# A fitted model's guesses for materials that may not exist (not first-principles results)

With ML-r²SCAN, we obtain for Sc3Ni2Zn3 in P-62m a plasma frequency of 4.12 eV.